Estimates, from a fitted model

ML-estimated volume modulus [gigapascals]:
PdNi$_2$ | 180
Eu$_{0.92}$Y$_{0.08}$Si$_6$ | 90
Fe$_{2.95}$Mn$_{0.05}$N$_{1.1}$ | 170
Ga$_2$Ge$_2$PbO$_8$ | 71
Cu1.71Ni0.29O | 120
NaDy$_3$Al$_{12}$Sn$_2$Os$_3$ | 100
SiCrSe$_3$ | 42
Sr4Mg3MnH21 | 46
TaCr$_2$Sb$_3$O$_{13}$ | 170
TiVInC | 160
CrCo2P2 | 180
Rb2H2Te3O5 | 23
LaIrAs | 130
RbLu$_{0.995}$Ho$_{0.005}$F$_4$ | 48
Al1.92Te0.08O3 | 210
Mo$_{1.08}$W$_{0.72}$O | 280
Sr$_4$Hf$_2$SnO$_{10}$ | 140
La$_{0.06}$Ca$_{0.94}$FeAs$_2$ [P2$_1$, No. 4] | 69
BaNb$_3$S$_6$ | 72
La(FeNi)$_2$ | 90
Sb$_3$Os | 110
EuSe2N2O2 | 37
ordered Ge$_{0.5}$Si$_{0.5}$O$_2$ | 45
BaZn(SiO$_3$)$_2$ | 75